monoclinic Ag4Te2S in C2/m by ML-r²SCAN -> estimated band gap Eg 0.00 eV